According to ML-HSE06 hybrid DFT, Sc$_{4}$CuSe$_{5}$ in I4/m has a predicted E$_{g}$ of 0.0 eV.

According to ML-HSE06 hybrid DFT, FrCu3SeS in P3m1 has a predicted E$_{g}$ of 2.6 eV.